Rough figures, taken from calculations and perturbed at random.

The predicted binding energy Eb (Zr_Sc^{+} + H_i^{-} ⇌ (Zr_Sc–H_i)^{0}, positive if bound) for the H–Zr complex (H_i–Zr_Sc) in cubic Sc2O3, using approximate PBE0, is 0.35 eV.
Method: approximate HSE06; property: binding energy Eb (Si_Zn^{2+} + Va_O^{2+} ⇌ (Si_Zn–Va_O)^{4+}, positive if bound); structure: Si on Zn's site next to a vacancy of O in wurtzite ZnO (P63mc) (remark: Si_Zn–v_O(+4) may not be converged); value: about -2.3 eV.
The approximate PBE0 functional places the binding energy Eb (Hf_Al^{+} + Zr_Al^{0} ⇌ (Hf_Al–Zr_Al)^{+}, positive if bound) for the Zr–Hf complex (Zr_Al–Hf_Al) in α-Al2O3 (#167) at about 0.84 eV.
With approximate r2SCAN, the binding energy Eb (F_O^{+} + N_O^{4+} ⇌ (F_O–N_O)^{5+}, positive if bound) for the N–F complex (N_O–F_O) in HfSiO4 (#141) (remark: F_O–N_O(+5) may not be converged; the host may rearrange around F_O–N_O(+5)) is about -1.34 eV.
Density functional theory with approximate r2SCAN puts the binding energy Eb (Na_Cu^{0} + Zn_Cu^{-} ⇌ (Na_Cu–Zn_Cu)^{-}, positive if bound) for Na on Cu's site next to Zn on Cu's site in Cu2O (Pn-3m) at 0.39 eV.
Turning to the F–Ca complex (F_O–Ca_Y) in cubic Y2O3, the approximate PBE0 binding energy Eb (Ca_Y^{0} + F_O^{+} ⇌ (Ca_Y–F_O)^{+}, positive if bound) amounts to about 0.12 eV.
Method: approximate HSE06; property: binding energy Eb (p-type limit, EF = Ev, positive if bound); structure: C on Si's site next to C on Si's site in 3C-SiC (F-43m); value: about 0.2 eV.
Approximate r2SCAN binding energy Eb (Cl_O^{3+} + Y_Zr^{-} ⇌ (Cl_O–Y_Zr)^{2+}, positive if bound) for the Y–Cl complex (Y_Zr–Cl_O) in monoclinic ZrO2 (#14) (remark: the host may rearrange around Cl_O–Y_Zr(+2); the host may rearrange around Cl_O(+3)): 1.24 eV.
[approximate HSE06] The binding energy Eb (Fermi level at the host's own trapped hole's level, positive if bound) for Al on Hf's site next to La on Hf's site in HfO2 (Pca21) (remark: the host may rearrange around Al_Hf–La_Hf(+1); the host may rearrange around Al_Hf(+1); the host may rearrange around La_Hf(+2)) is 0.97 eV.
For the Al–Al complex (Al_Ge–Al_Ge) in rutile GeO2, we find the approximate HSE06 binding energy Eb (Al_Ge^{-} + Al_Ge^{-} ⇌ (Al_Ge–Al_Ge)^{2-}, positive if bound) to be -0.19 eV.
The approximate HSE06 functional places the binding energy Eb (Fermi level at the host's own trapped hole's level, positive if bound) for W on Hf's site next to Y on Zr's site in HfZrO4 (Pc, an ordered alloy) (remark: the host may rearrange around Y_Zr(+1)) at about 0.2 eV.
